Properties predicted by machine learning for known or invented materials (not first-principles results):

1. BiZnO$_{2}$F (P4mm, tetragonal), at 300 K: ML-r2SCAN+rVV10 four phonon percent of heat carrying phonons scattering 15.6
2. Zn2Pt(PO4)2 (P-1), at 300 K: ML-r2SCAN+U four phonon percent of heat carrying phonons scattering 14.8
3. La$_{3}$Mg$_{3}$Sb$_{3}$Pb$_{3}$S$_{4}$ (R$\bar{3}$m, rhombohedral), at 300 K: ML-r2SCAN+rVV10 four phonon percent of heat carrying phonons scattering 13.3
4. ordered K$_{1.5}$Li$_{1.5}$P (P3m1, trigonal), at 300 K: ML-r2SCAN+rVV10 four phonon percent of heat carrying phonons scattering 11.6
5. Cs$_{2}$AgSb (Cmcm, orthorhombic), at 300 K: ML-r2SCAN+rVV10 four phonon percent of heat carrying phonons scattering 16.3
6. YCuSe$_{2}$ (P2$_{1}$/c, monoclinic), at 300 K: ML-DFT-r2SCAN four phonon percent of heat carrying phonons scattering 13.5
7. BeS (P6$_{3}$mc, hexagonal), at 300 K: ML-r2SCAN+rVV10 four phonon percent of heat carrying phonons scattering 4.76
8. Ca$_{3}$Cu$_{2}$Mg$_{2}$P$_{4}$ (P$\bar{3}$m1, trigonal), at 300 K: ML-DFT-r2SCAN four phonon percent of heat carrying phonons scattering 6.5
9. BeSnW$_{2}$S$_{6}$ (P4/mmm, tetragonal), at 300 K: ML-DFT-r2SCAN four phonon percent of heat carrying phonons scattering 7.7
10. Be$_{3}$ZnPF$_{5}$ (P3, trigonal), at 300 K: ML-DFT-r2SCAN four phonon percent of heat carrying phonons scattering 22.1
11. ScAcO$_{3}$ (Pnma, orthorhombic), at 300 K: ML-DFT-r2SCAN four phonon percent of heat carrying phonons scattering 8.5
12. Cd2CaS3 (Cmc21), at 300 K: ML-DFT-r2SCAN four phonon percent of heat carrying phonons scattering 15.6
13. NaMgO3 (R-3), at 300 K: ML-DFT-r2SCAN four phonon percent of heat carrying phonons scattering 9.3
14. Ni$_{4}$P$_{6}$ON$_{12}$ (I$\bar{4}$3m, cubic), at 300 K: ML-DFT-r2SCAN four phonon percent of heat carrying phonons scattering 4.00
15. Li$_{2}$TeO$_{3}$ (P2$_{1}$/c, monoclinic), at 300 K: ML-DFT-r2SCAN four phonon percent of heat carrying phonons scattering 8.8
16. Cu$_{2}$CrO$_{5}$ (Cmc2$_{1}$, orthorhombic), at 300 K: ML-DFT-r2SCAN four phonon percent of heat carrying phonons scattering 30.3
17. Mg$_{6}$Se$_{5}$S (C2/m, monoclinic), at 300 K: ML-DFT-r2SCAN four phonon percent of heat carrying phonons scattering 10.1
18. KBaPS4 (Pnma), at 300 K: ML-r2SCAN+rVV10 four phonon percent of heat carrying phonons scattering 24.4
19. CsHgAuSe$_{2}$ (Cmme, orthorhombic), at 300 K: ML-r2SCAN+rVV10 four phonon percent of heat carrying phonons scattering 25.9
20. Zn$_{3}$MnSe$_{4}$ (I$\bar{4}$2m, tetragonal), at 300 K: ML-DFT-r2SCAN four phonon percent of heat carrying phonons scattering 15.9
21. Li$_{6}$Ca$_{2}$PbO$_{6}$ (R$\bar{3}$, rhombohedral), at 300 K: ML-DFT-r2SCAN four phonon percent of heat carrying phonons scattering 12.1
22. ordered Cd$_{0.25}$Zn$_{0.75}$Se (I$\bar{4}$2m, tetragonal), at 300 K: ML-DFT-r2SCAN four phonon percent of heat carrying phonons scattering 15.9
23. LaScO$_{2}$(O$_{2}$) (Cm, monoclinic), at 300 K: ML-DFT-r2SCAN four phonon percent of heat carrying phonons scattering 6.0
24. Ga$_{3}$PSe$_{2}$ (R3m, rhombohedral), at 300 K: ML-r2SCAN+rVV10 four phonon percent of heat carrying phonons scattering 9.2
25. Ca$_{4}$BiAsO (I4mm, tetragonal), at 300 K: ML-DFT-r2SCAN four phonon percent of heat carrying phonons scattering 10.5
26. Sr$_{19}$Cu$_{3}$Pb$_{3}$Cl$_{3}$O$_{23}$ (C2/c, monoclinic), at 300 K: ML-DFT-r2SCAN four phonon percent of heat carrying phonons scattering 10.1
27. Sr2ScAl3S8 (Pnma), at 300 K: ML-DFT-r2SCAN four phonon percent of heat carrying phonons scattering 6.4
28. MnIn2WO6 (R3), at 300 K: ML-r2SCAN+U four phonon percent of heat carrying phonons scattering 8.0
29. Pr$_{2}$Ti$_{3}$O$_{9}$ (Pnma, orthorhombic), at 300 K: ML-DFT-r2SCAN four phonon percent of heat carrying phonons scattering 10.0
30. LiTlCl2 (Cmcm), at 300 K: ML-r2SCAN+rVV10 four phonon percent of heat carrying phonons scattering 26.2
31. chalcocyanite (CuSO$_{4}$), at 300 K: ML-r2SCAN+U four phonon percent of heat carrying phonons scattering 18.9
32. LiNaNdNbO5 (P4/nmm), at 300 K: ML-DFT-r2SCAN four phonon percent of heat carrying phonons scattering 10.0